Machine-learning estimates for possibly hypothetical materials (not first-principles results).

| crystal | method | remark | result |
|---|---|---|---|
| AlAs/Si0.46875Ge0.53125 interface grown on In0.5625Ga0.4375P(001) | ML-HSE06 with spin–orbit coupling | this method failed a lab check | electron barrier from AlAs into Si0.46875Ge0.53125 -0.2 eV |
| Al0.25Ga0.75P/Hg0.0625Zn0.9375Se interface grown on GaAs(001) | ML-HSE06 with spin–orbit coupling | this method failed a lab check | electron barrier from Al0.25Ga0.75P into Hg0.0625Zn0.9375Se -0.1 eV |
| In0.9375Ga0.0625As/InAs0.125P0.875 interface grown on GaAs(110) | ML-HSE06 with spin–orbit coupling | this method failed a lab check | electron barrier from In0.9375Ga0.0625As into InAs0.125P0.875 0.4 eV |
| In0.375Al0.625Sb/In0.1875Al0.25Ga0.5625Sb interface grown on InP(001) | ML-HSE06 with spin–orbit coupling | this method failed a lab check | electron barrier from In0.375Al0.625Sb into In0.1875Al0.25Ga0.5625Sb 0.0 eV |
| In0.625Al0.375As0.9375P0.0625/GaP0.375Sb0.625 interface grown on InP(001) | ML-HSE06 with spin–orbit coupling | this method failed a lab check | electron barrier from In0.625Al0.375As0.9375P0.0625 into GaP0.375Sb0.625 0.3 eV |
| Si0.6875Ge0.3125/ZnSe interface grown on Ge(110) | ML-HSE06 with spin–orbit coupling | this method failed a lab check | electron barrier from Si0.6875Ge0.3125 into ZnSe 0.2 eV |
| CdSe/Hg0.375Mg0.625S0.8125Te0.1875 interface grown on ZnTe(001) | ML-HSE06 with spin–orbit coupling | this method failed a lab check | electron barrier from CdSe into Hg0.375Mg0.625S0.8125Te0.1875 0.3 eV |
| In0.625Ga0.375As/AlP0.5Sb0.5 interface grown on InAs(110) | ML-HSE06 with spin–orbit coupling | this method failed a lab check | electron barrier from In0.625Ga0.375As into AlP0.5Sb0.5 1.0 eV |
| In0.3125Al0.4375Ga0.25N/Cd0.0625Zn0.9375O interface grown on GaN(0001) | ML-HSE06 with spin–orbit coupling | this method failed a lab check | electron barrier from In0.3125Al0.4375Ga0.25N into Cd0.0625Zn0.9375O -0.2 eV |
| In0.3125Ga0.6875As0.4375P0.5625/MgS interface grown on GaAs(001) | ML-HSE06 with spin–orbit coupling | this method failed a lab check | electron barrier from In0.3125Ga0.6875As0.4375P0.5625 into MgS 0.6 eV |
| In0.875Ga0.125As0.375P0.625/In0.5Al0.5As interface grown on In0.875Al0.125As(001) | ML-HSE06 with spin–orbit coupling | this method failed a lab check | electron barrier from In0.875Ga0.125As0.375P0.625 into In0.5Al0.5As 0.4 eV |
| In0.375Ga0.625P/In0.125Al0.6875Ga0.1875P interface grown on Ge(110) | ML-HSE06 with spin–orbit coupling | this method failed a lab check | electron barrier from In0.375Ga0.625P into In0.125Al0.6875Ga0.1875P -0.1 eV |
| In0.3125Ga0.6875As/Al0.1875Ga0.8125As on InP(001) | ML-HSE06 with spin–orbit coupling | this method failed a lab check | electron barrier from In0.3125Ga0.6875As into Al0.1875Ga0.8125As 0.3 eV |
| Si0.0625Ge0.9375/Zn0.375Cd0.625S interface grown on Si0.5Ge0.5(001) | ML-HSE06 with spin–orbit coupling | this method failed a lab check | electron barrier from Si0.0625Ge0.9375 into Zn0.375Cd0.625S -0.4 eV |
| AlAs/GaAs0.75Sb0.25 interface grown on In0.625Al0.0625Ga0.3125As0.625P0.375(001) | ML-HSE06 with spin–orbit coupling | this method failed a lab check | electron barrier from AlAs into GaAs0.75Sb0.25 -0.3 eV |
| In0.6875Al0.3125As0.4375P0.5625/Zn0.3125Mg0.6875S0.625Se0.375 interface grown on Zn0.875Cd0.125Se(001) | ML-HSE06 with spin–orbit coupling | this method failed a lab check | electron barrier from In0.6875Al0.3125As0.4375P0.5625 into Zn0.3125Mg0.6875S0.625Se0.375 0.3 eV |
| Al0.625Ga0.375As0.6875P0.3125/InP on GaAs(001) | ML-HSE06 with spin–orbit coupling | this method failed a lab check | electron barrier from Al0.625Ga0.375As0.6875P0.3125 into InP -0.3 eV |
| In0.5Al0.5As/Cd0.75Mg0.25S interface grown on InAs(001) | ML-HSE06 with spin–orbit coupling | this method failed a lab check | electron barrier from In0.5Al0.5As into Cd0.75Mg0.25S -0.1 eV |
| In0.125Ga0.875As0.9375P0.0625/AlAs0.375Sb0.625 interface grown on GaSb(001) | ML-HSE06 with spin–orbit coupling | this method failed a lab check | electron barrier from In0.125Ga0.875As0.9375P0.0625 into AlAs0.375Sb0.625 1.0 eV |
| In0.6875Al0.0625Ga0.25As/In0.1875Al0.8125As0.8125Sb0.1875 interface grown on MgSe(110) | ML-HSE06 with spin–orbit coupling | this method failed a lab check | electron barrier from In0.6875Al0.0625Ga0.25As into In0.1875Al0.8125As0.8125Sb0.1875 0.9 eV |
| Si0.8125Ge0.1875/Si0.75Ge0.25 interface grown on Si0.25Ge0.75(001) | ML-HSE06 with spin–orbit coupling | this method failed a lab check | electron barrier from Si0.8125Ge0.1875 into Si0.75Ge0.25 0.1 eV |
| Al0.6875Ga0.3125P0.625Sb0.375/Al0.0625Ga0.9375As0.75Sb0.25 on GaP(001) | ML-HSE06 with spin–orbit coupling | this method failed a lab check | electron barrier from Al0.6875Ga0.3125P0.625Sb0.375 into Al0.0625Ga0.9375As0.75Sb0.25 0.3 eV |
| Al0.125Ga0.875As/Al0.5625Ga0.4375As interface grown on Al0.1875Ga0.8125P(001) | ML-HSE06 with spin–orbit coupling | this method failed a lab check | electron barrier from Al0.125Ga0.875As into Al0.5625Ga0.4375As -0.2 eV |
| In0.75Ga0.25As0.8125Sb0.1875/In0.5625Ga0.4375As0.3125P0.6875 interface grown on GaAs(001) | ML-HSE06 with spin–orbit coupling | this method failed a lab check | electron barrier from In0.75Ga0.25As0.8125Sb0.1875 into In0.5625Ga0.4375As0.3125P0.6875 0.4 eV |
| Hg0.625Mg0.375Te/MgTe on MgTe(001) | ML-HSE06 with spin–orbit coupling | this method failed a lab check | electron barrier from Hg0.625Mg0.375Te into MgTe 1.5 eV |
| Al0.8125Ga0.1875As/In0.1875Al0.8125As0.9375Sb0.0625 interface grown on InP(001) | ML-HSE06 with spin–orbit coupling | this method failed a lab check | electron barrier from Al0.8125Ga0.1875As into In0.1875Al0.8125As0.9375Sb0.0625 0.1 eV |
| Zn0.625Cd0.375S0.125Se0.875/GaAs0.5625P0.4375 interface grown on GaAs(001) | ML-HSE06 with spin–orbit coupling | this method failed a lab check | electron barrier from Zn0.625Cd0.375S0.125Se0.875 into GaAs0.5625P0.4375 0.5 eV |
| In0.75Al0.25As/GaP interface grown on In0.125Al0.875As(001) | ML-HSE06 with spin–orbit coupling | this method failed a lab check | electron barrier from In0.75Al0.25As into GaP 0.2 eV |
| GaSb/In0.5Al0.125Ga0.375As0.6875Sb0.3125 interface grown on In0.25Al0.75As(001) | ML-HSE06 with spin–orbit coupling | this method failed a lab check | electron barrier from GaSb into In0.5Al0.125Ga0.375As0.6875Sb0.3125 -0.5 eV |
| In0.25Ga0.75P/GaAs0.3125P0.6875 interface grown on GaAs0.8125P0.1875(001) | ML-HSE06 with spin–orbit coupling | this method failed a lab check | electron barrier from In0.25Ga0.75P into GaAs0.3125P0.6875 -0.1 eV |
| Al0.75Ga0.25As0.6875Sb0.3125/InAs0.5P0.5 interface grown on InP(001) | ML-HSE06 with spin–orbit coupling | this method failed a lab check | electron barrier from Al0.75Ga0.25As0.6875Sb0.3125 into InAs0.5P0.5 -0.8 eV |
| In0.375Ga0.625As/Al0.375Ga0.625As0.0625P0.9375 interface grown on GaAs(110) | ML-HSE06 with spin–orbit coupling | this method failed a lab check | electron barrier from In0.375Ga0.625As into Al0.375Ga0.625As0.0625P0.9375 0.4 eV |